compound & symmetry & theory & lowest plasma frequency [eV] \\
\hline
Mg4TiCu2Ni4Ag2 & Fmm2 & ML-r²SCAN & 3.21 \\
Ca2Y8Ge3N3 & P2/m & ML-r²SCAN & 1.22 \\
tetragonal Li$_{2}$Cr$_{5}$Ga$_{3}$Ni$_{8}$Ru$_{6}$ & P4/mmm, No. 123 & ML-r²SCAN & 1.62 \\
LaZr9Ti2In & Pmmm & ML-r²SCAN & 1.95 \\
Ti4Ni3Rh & R-3m & ML-r²SCAN & 3.15 \\
orthorhombic BaLaAu$_{3}$ & Cmcm, No. 63 & ML-r²SCAN & 2.57 \\
tetragonal AlZnIn$_{8}$Sn$_{2}$Ge$_{2}$ & P4$_{2}$/mnm, No. 136 & ML-r²SCAN & 5.55 \\
tetragonal Zr$_{2}$AgGe$_{2}$ & P4/mbm, No. 127 & ML-r²SCAN & 2.68 \\
tetragonal Mn$_{2}$Rh$_{9}$Ga & P4/mmm, No. 123 & ML-r²SCAN & 2.99 \\
hexagonal Nb$_{2}$FeNi$_{9}$ & P6$_{3}$mc, No. 186 & ML-r²SCAN & 1.56 \\
Ni2Mo2Pd8Pt3 & Pnma & ML-r²SCAN & 2.09 \\
GaAlSbS4 & Imma & ML-r²SCAN & 1.48 \\
Sr6Cu2Si2Ag & C2/m & ML-r²SCAN & 1.24 \\
orthorhombic Sr$_{7}$Al$_{15}$Fe$_{5}$Au$_{7}$ & Pnma, No. 62 & ML-r²SCAN & 1.11 \\
SrCrNbTe4 & Cm & ML-r²SCAN & 0.48 \\
hexagonal MgSc$_{2}$C & P6$_{3}$/mmc, No. 194 & ML-r²SCAN & 1.20 \\
tetragonal Fe$_{12}$InAl$_{3}$ & P4/mmm, No. 123 & ML-r²SCAN & 4.07 \\
tetragonal Y$_{3}$Co$_{2}$Ga & P4/mmm, No. 123 & ML-r²SCAN & 2.45 \\
orthorhombic Sc$_{3}$Ca$_{2}$Ru & Cmmm, No. 65 & ML-r²SCAN & 1.78 \\
monoclinic Ta$_{2}$PdSe$_{2}$S$_{4}$ & C2/m, No. 12 & ML-r²SCAN+rVV10 & 0.27 \\
RbNi2Se3 & Cmcm & ML-r²SCAN+rVV10 & 0.34 \\
tetragonal Sr$_{2}$Au$_{4}$TlGe$_{3}$ & P$\bar{4}$m2, No. 115 & ML-r²SCAN & 4.40 \\
Y4Sc7S13 & Cmcm & ML-r²SCAN & 1.92 \\
rhombohedral Sr$_{2}$NiCu & R3m, No. 160 & ML-r²SCAN+rVV10 & 3.56 \\